Output of a DFT surrogate for possibly hypothetical materials:

Calculations on monoclinic O$_{18}$P$_{8}$Th in C2/c, #15 with ML-r²SCAN yield a hole mass of 5 m_e. With ML-HSE06, we obtain for amorphous Ga$_{0.53}$Te$_{0.35}$Si$_{0.12}$ (remark: a learned potential made the glass) an estimated gap without tail states of 1.7 eV. Calculations on orthorhombic Ca$_{3}$Sr$_{4}$ in Immm, #71 with ML-r²SCAN yield a bulk modulus of 13 GPa. Calculations on triclinic C$_{5}$H$_{9}$Al$_{3}$FN$_{2}$O$_{12}$Cr$_{3}$ in P$\bar{1}$, #2 with ML-r2SCAN+rVV10 yield a mean electron mass of 15 m_e. Calculations on the (20-1) surface of Tl2Y4Ag4Se9 in C2/m (from the bulk band edges) with ML-r²SCAN yield an ionization energy of 4.8 eV. With ML-r²SCAN, we obtain for triclinic Bi$_{4}$O$_{11}$Ta$_{2}$ in P$\bar{1}$, #2 an electronic permittivity of 5.6. Calculations on amorphous B71Ni29 with ML-r²SCAN (remark: a learned potential made the glass; the modulus is about 15% above a fully relaxed glass's) yield a Young's modulus of 205 GPa. With ML-r²SCAN, we obtain for PuHfTi5Al4Pd in I4mm an estimated band gap of 0.0 eV. With ML-r²SCAN, we obtain for Ba3SrSc2Bi2O12 in P422 a hole mass of 2.4 m_e. Calculations on hexagonal C$_{6}$H$_{6}$N$_{9}$Na$_{3}$O$_{3}$ (sodium tricyanomelaminate trihydrate) in P$\bar{6}$2c, #190 with ML-HSE06 yield an electronic permittivity of 2.5. With ML-r²SCAN, we obtain for amorphous Si51La31Sr18 oxynitride with 30% N (remark: a learned potential made the glass) a formation energy of -2.7 eV/atom. Calculations on triclinic Cl$_{7}$Nb$_{3}$O$_{12}$Rb$_{4}$W$_{2}$ in P$\bar{1}$, #2 with ML-r2SCAN+U yield a static permittivity of 13. Calculations on amorphous Zr48Si29P23 oxynitride with 13% N with ML-r2SCAN+rVV10 (remark: a learned potential made the glass) yield a Young's modulus of 97 GPa. With ML-r2SCAN+rVV10, we obtain for the Pt(110)/MoSi$_{2}$N$_{4}$ monolayer junction a unrelaxed work of separation of 0.7 J/m². With ML-r²SCAN, we obtain for Sr11Au4In9 in Cmmm an estimated band gap of 0.0 eV. With ML-r²SCAN, we obtain for the a-SiO$_{2}$/a-HfO$_{2}$ heterostructure with a ternary oxide interlayer of 50 cation% Y and 50 cation% Sc (remark: a learned potential made the glass; this method failed a lab check; the HfO2 is largely crystalline) a threshold shift of -0.27 V. Calculations on a film of crystalline Zr$_{3}$HfC$_{4}$ on Al$_{2}$O$_{3}$, with 4.5 O/nm² at the interface with ML-r²SCAN (remark: a learned potential made the glass) yield a unrelaxed work of separation of 2.6 J/m². With ML-r²SCAN, we obtain for an Ir/O-terminated diamond(100) Schottky junction an interface energy of 1.5 J/m². With ML-r2SCAN+rVV10, we obtain for the Pb(111)/Bi$_{2}$Se$_{3}$ monolayer junction a unrelaxed work of separation of 0.4 J/m². Calculations on ZnPr2P2Se in Pmn21 with ML-HSE06 (remark: 4f levels left out) yield an estimated band gap of 0.3 eV. Calculations on Hf2O2SeS in P4mm with ML-r²SCAN yield an electronic permittivity of 8. With ML-HSE06, we obtain for triclinic Ge$_{4}$HfO$_{14}$Sr$_{2}$Zr in P1, #1 an electronic permittivity of 3.2. With ML-r2SCAN and r2SCAN+rVV10, we obtain for rhombohedral Li$_{2}$Sn$_{2}$Te$_{3}$ in R$\bar{3}$m, #166 an electronic permittivity of 16. Calculations on an isolated Sn solute atom in hexagonal La (lanthanum) in P6$_{3}$/mmc, #194 with ML-r²SCAN yield a heat of solution from its element of -1.8 eV. Calculations on interstitial Cs in CsKGeF6 in P312 (in the growth that favours it most) with ML-r2SCAN with HSE06 band edges (remark: further charges may be stable) yield a formation energy with Fermi level in mid gap of 0.2 eV. With ML-HSE06, we obtain for a N dopant on an O site (N$_{\mathrm{O}}$) in orthorhombic Ca$_{2}$HfO$_{4}$ in Pbam, #55 (remark: further charges may be stable) a transition level above valence band (0/-1) of 2.0 eV. Calculations on a film of Tc$_{3}$Re on ZrO$_{2}$, with 4.5 O/nm² at the interface with ML-r²SCAN (remark: a learned potential made the glass) yield a unrelaxed work of separation of 2.9 J/m². With ML-HSE06, we obtain for amorphous Se87Ta7Al6 oxynitride with 11% N (remark: a learned potential made the glass) an estimated gap with tail states of 3.7 eV. With ML-r²SCAN, we obtain for a (100)-oriented surface of orthorhombic La$_{2}$O$_{4}$Sn in P2$_{1}$2$_{1}$2$_{1}$, #19 a surface energy of 0.5 J/m2. Calculations on Ca3AlN3 in Pnma with ML-r²SCAN yield a mean lattice thermal conductivity with one isotope of each element at 300 K by the Boltzmann equation in r2SCAN of 5 W/(m K). Calculations on tetragonal Ga$_{2}$Mg$_{8}$Zn in P4/mmm, #123 with ML-r²SCAN yield a shear modulus of 25 GPa. With ML-r2SCAN with HSE06's shift, we obtain for amorphous Hf77Te12Si6Zr5 oxide (remark: a learned potential made the glass; this method failed a lab check) an estimated Tauc gap of 4.5 eV.